Crystal & Symmetry & Method & v$_l$ [km/s] \\
\hline
orthorhombic PrCaCuS$_3$ & Cmc2$_1$, no. 36 & ML-r²SCAN & 5.08 \\
hexagonal Ta$_2$CuSi$_3$ & P6$_3$/mmc, no. 194 & ML-r²SCAN & 5.89 \\
monoclinic Ti$_6$PS$_5$ & C2/m, no. 12 & ML-r²SCAN & 7.22 \\
La5ScMg2 & I4/mmm & ML-r²SCAN & 3.23 \\
tetragonal SrCa$_{14}$Zn & P4/mmm, no. 123 & ML-r²SCAN & 4.04 \\
Ba3Mn2RuO9 & P-3m1 & ML-r2SCAN+U & 6.13 \\
trigonal Cd$_2$ZnS$_3$ & P3m1, no. 156 & ML-r²SCAN & 4.53 \\
orthorhombic Ni$_2$Cu$_2$Zn$_3$ & Cmmm, no. 65 & ML-r²SCAN & 5.04 \\
Mn2VMo6Os3 & P4/mmm & ML-r²SCAN & 5.82 \\
tetragonal LaRh$_2$As$_2$ & P4/nmm, no. 129 & ML-r²SCAN & 4.94 \\
monoclinic Sr$_7$MgPo$_{14}$S$_2$ & P2$_1$, no. 4 & ML-r2SCAN+rVV10 & 2.72 \\
BaSrAgSb & Fdd2 & ML-r2SCAN+rVV10 & 3.26 \\
Y3Fe4P4 & Immm & ML-r²SCAN & 5.89 \\
tetragonal WFe$_2$Co$_9$Ga$_4$ & P4/mmm, no. 123 & ML-r²SCAN & 5.84 \\
trigonal HgSe$_2$ & P$\bar{3}$m1, no. 164 & ML-r2SCAN+rVV10 & 2.54 \\
tetragonal NiGeAl$_4$ & I4$_1$/amd, no. 141 & ML-r²SCAN & 6.79 \\
cubic gallium fluoride & Fd$\bar{3}$m, no. 227 & ML-r²SCAN & 6.40 \\
ScZrFe2Ge2N & Cm & ML-r²SCAN & 5.91 \\
tetragonal ZrTa$_2$Si$_2$ & P4/mbm, no. 127 & ML-r²SCAN & 5.97 \\
orthorhombic Ra$_3$Gd$_2$Cr$_2$Co$_3$O$_{15}$ & Cmmm, no. 65 & ML-r2SCAN+U & 5.41 \\
cubic Pt$_3$In & Pm$\bar{3}$m, no. 221 & ML-r²SCAN & 4.12 \\
CrRu3Si4 & P21 & ML-r²SCAN & 7.03 \\
monoclinic CaTi$_6$SiGeC$_4$ & Cm, no. 8 & ML-r²SCAN & 8.05 \\
tetragonal Sc$_2$TiAgC & P4/mmm, no. 123 & ML-r²SCAN & 6.60 \\
monoclinic Ca$_3$Sr$_3$(VO$_4$)$_4$ & P2$_1$/c, no. 14 & ML-r²SCAN & 5.85 \\
Y2NiRhBi4 & Amm2 & ML-r2SCAN+rVV10 & 3.40 \\
Y6AlGa2Ru3 & Pnma & ML-r²SCAN & 4.63 \\
M-fergusonite dysprosium tantalate & - & ML-r²SCAN & 5.40 \\
tetragonal Sr$_2$NiZn$_3$Ge$_4$ & P$\bar{4}$m2, no. 115 & ML-r²SCAN & 4.30 \\
tetragonal ZrPtCuV$_2$ & I$\bar{4}$m2, no. 119 & ML-r²SCAN & 5.04 \\
AgNi5 & P-3 & ML-r²SCAN & 5.33 \\
orthorhombic Rh$_3$Ir$_5$ & Cmmm, no. 65 & ML-r²SCAN & 5.75 \\